Source of all values: a machine-learned model estimating the named method's output, not calculations or measurements. Some random noise has been added.

Q: What is the estimated r2SCAN meta-GGA impurity-modified work of separation for a film of NiAl(110) on MgF2(110) with S at 11.4 atoms per nm² at the interface (remark: not checked against measurements)? A: about 0.1 J m⁻².
In this work, the E_bind (energy released on pairing) for neutral pair from neutral constituents for the Ru_Si–Pt_Si pair in zinc-blende SiGe (ordered alloy) at the estimated HSE06 hybrid DFT level is 0.1 eV.
The relaxed work of separation (cost per unit area of detaching the film, with the impurity on the more favourable face) for the Bi(0001)/baddeleyite-type ZrO2(-111) junction incorporating C impurities at 3.0e14 cm⁻² (remark: not checked against measurements), according to estimated r2SCAN meta-GGA, is 0.08 J m⁻².
The estimated r2SCAN meta-GGA value of the energy of segregation (dopant at the optimal interface site minus dopant in the semiconductor) for an extra Ti atom between lattice sites sitting between the amorphous Ti0.8B0.2O1.63N0.18 film and the SiGe(100) surface (remark: an idealized interface; a learned potential made the glass) is -3.01 eV.
The estimated HSE06 hybrid DFT result for the binding energy (positive if they attract) (between neutral defects) of a defect pair of Ba on a lattice site and an interstitial H atom in Si is 2.1 eV.
If you need the interfacial segregation energy for Se on a host lattice site at the junction of TiAl2 and Si(111) (remark: an idealized interface), estimated r2SCAN meta-GGA gives about -1.63 eV.
Based on estimated HSE06 hybrid DFT, the binding energy Eb (isolated defects minus complex) for neutral defects for S on C's site next to interstitial vanadium in 3C-SiC (F-43m) is estimated at 0.2 eV.
Modelling a layer of Pb(001) on a substrate of Si-terminated Mo3Si(110) with H impurities at 6.4e14 cm⁻² sandwiched between them (remark: not checked against measurements) with estimated r2SCAN meta-GGA, one finds that the relaxed separation energy per unit area is about 0.71 J m⁻².
Within the estimated r2SCAN meta-GGA approximation, the segregation energy per atom (most stable interface position minus a position inside the semiconductor) for F at an interstitial site at the junction of CoSi and SiGe(100) (remark: an idealized interface) takes the value about -1.2 eV.
The best-site segregation energy (interface minus semiconductor interior) for In occupying one Si site located at the Si(100)/Ca boundary (remark: an idealized interface), according to estimated r2SCAN meta-GGA, is -2.2 eV.
Density functional theory with estimated HSE06 hybrid DFT puts the pairing energy for neutral defects (isolated defects minus complex) for Hf at an interstitial site complexed with a substitutional Se impurity at the Ge site in zinc-blende GeSi (No. 216, an ordered alloy) at 1.0 eV.
The estimated r2SCAN meta-GGA data give the interfacial work of separation for Rh(111) bonded to MgO(110) with 12.1 atoms/nm² of Si in between (remark: not checked against measurements) as 2.0 J m⁻².
When N on O's site next to interstitial Pt in HfZrO4 (Pc, an ordered alloy) is treated with estimated HSE06 hybrid DFT, the pairing energy for neutral defects (> 0 is attractive) is 4.4 eV.
We report the estimated HSE06 hybrid DFT complex binding energy (energy released on pairing) for neutral pair from neutral constituents for the Au_{Zn}-Sb_{Zn} complex in ZnO as about 2.94 eV.
Applied to the Ta(110)/Ti2N(111) stack with 7.8 atoms/nm² of Si between the layers (remark: not checked against measurements), estimated r2SCAN meta-GGA gives the impurity-modified work of separation as about 2.3 J m⁻².
Note that the estimated r2SCAN meta-GGA segregation energy for the Na_i defect at the interface between TaGe2 and Ge(111) (remark: an idealized interface) is -0.7 eV.
For the RuAl(110)/VC(001) boundary decorated with 0.17 ML of F (remark: not checked against measurements), the relaxed work of adhesion expected from estimated r2SCAN meta-GGA is 1.33 J m⁻².
